Machine-learning estimates, not calculations

Formula  Symmetry  System  Theory  Result
monoclinic HfO2  P21/c  Br on O's site next to Zr on Hf's site  ML-estimated hybrid DFT (HSE06)  binding energy (positive if they attract) (Br_O(-1) + Zr_Hf(0) → Br_O–Zr_Hf(-1)) 0.35 eV
4H-silicon carbide  P63mc  nearest-neighbor Sc(Si)–Ni(i) pair  surrogate hybrid DFT (HSE06)  binding energy (positive if they attract) (between neutral defects) 1.7 eV